Calculated results with some random noise added

formula & space group & system & method & remark & result \\
\hline
HfSiO$_{4}$ & I4$_{1}$/amd & $\mathrm{Si_{Hf}}$-$\mathrm{Si_{Hf}}$ complex & approximate HSE06 & - & E$_{b}$ ($\mathrm{Si_{Hf}}$′ + $\mathrm{Si_{Hf}}$′ -> ($\mathrm{Si_{Hf}}$-$\mathrm{Si_{Hf}}$)′′, energy cost of separating the pair) 3.42 eV \\
4H-SiC & - & $\mathrm{O_{i}}$-$\mathrm{N_{C}}$ complex & approximate HSE06 & - & E$_{b}$ ($\mathrm{N_{C}}^{•}$ + $\mathrm{O_{i}}^{×}$ -> ($\mathrm{N_{C}}$-$\mathrm{O_{i}}$)$^{•}$, energy cost of separating the pair) 0.15 eV \\
Si2N2O & Cmc21 & vacancy of O next to a vacancy of Si & approximate HSE06 & v_O–v_Si(-4) may not be converged; v_Si(-4) may not be converged; v_Si can rearrange into a lower defect & E$_{b}$ ($\mathrm{v_{O}}^{×}$ + $\mathrm{v_{Si}}$′′′′ -> ($\mathrm{v_{O}}$-$\mathrm{v_{Si}}$)′′′′, energy cost of separating the pair) 1.23 eV \\
baddeleyite-type HfO$_{2}$ & - & $\mathrm{S_{O}}$-$\mathrm{S_{O}}$ complex & approximate HSE06 & a level of S_O–S_O may be missing & E$_{b}$ ($\mathrm{S_{O}}$′ + $\mathrm{S_{O}}^{×}$ -> ($\mathrm{S_{O}}$-$\mathrm{S_{O}}$)′, energy cost of separating the pair) 0.6 eV \\